Surrogate-model predictions

Pnma NaMgF3(001) on Fd-3m La2Zr2O7(110) by surrogate r²SCAN+rVV10 -> work of separation 0.62 J/m²
R-3m PtCoO2(0001) on P63/mmc AuSn(10-11) by surrogate r²SCAN+rVV10 -> work of separation 3.82 J/m²
tetragonal SrMoO4(001)/cubic MgS(100) stack by surrogate r²SCAN+rVV10 -> work of separation 0.96 J/m²
I41/amd TbVO4(100) on P42/nmc HfO2(101) by surrogate r²SCAN+rVV10 -> work of separation 1.42 J/m²
trigonal Ta2C(10-10)/tetragonal TaMoN(001) stack by surrogate r²SCAN+rVV10 -> work of separation 3.67 J/m²
P-3m1 Ni2In3(10-10) on Pm-3m TbHg(100) by surrogate r²SCAN+rVV10 -> work of separation 2.92 J/m²
RuAl(110) on TaN-ended Ta2N(10−11) (ε-Fe2N structure) by surrogate r²SCAN+rVV10 (remark: this method has passed no lab check, and failed one on pairs that react) -> work of separation 3.35 J/m²
Pm-3m PaIr3(100) on F-43m NiMnSb(110) by surrogate r²SCAN+rVV10 -> work of separation 3.95 J/m²